Properties predicted by machine learning

When a neutral Se vacancy in SrNd2CuSe5 (P4/mbm) is calculated with ML-r2SCAN meta-GGA (remark: 4f moments left out), the change in net magnetic moment per vacancy is 0.00 μ_B. When CeMg9Sc2Ga6 (C2/m) is calculated with ML-r2SCAN meta-GGA, the interband contribution to ε2 at 3 eV is 16.